Estimated by a model fitted to DFT

crystal & space group & case & method & result \\
\hline
alpha-quartz SiO2 & P3221 & As on Si's site next to Zn on Si's site & ML-HSE06 hybrid DFT & pairing energy ((As$_{\mathrm{Si}}$-Zn$_{\mathrm{Si}}$)$^{+}$ formed from As$_{\mathrm{Si}}^{+}$ + Zn$_{\mathrm{Si}}^{0}$, energy released on pairing) 0.67 eV \\
HfO2 & Pca21 & Ta on Hf's site next to interstitial C & estimated HSE06 hybrid DFT & pairing energy ((Ta$_{\mathrm{Hf}}$-C$_{\mathrm{i}}$)$^{2-}$ formed from Ta$_{\mathrm{Hf}}^{0}$ + C$_{\mathrm{i}}^{2-}$, energy released on pairing) 0.86 eV \\